Machine-learning estimates, not calculations

## m-HfO$_{2}$, cadmium-magnesium pair (Cd$_{\mathrm{Hf}}$–Mg$_{\mathrm{Hf}}$)
estimated DFT-HSE06 results
remark: shallow levels aren't counted
(-/2-) CTL above the VBM: 1.39 eV

## 4H-SiC (space group P6$_{3}$mc), substitutional vanadium impurity at the silicon site adjacent to a cobalt interstitial
ML-estimated DFT-HSE06 results
remark: shallow levels aren't counted
(+/0) CTL above the VBM: 1.44 eV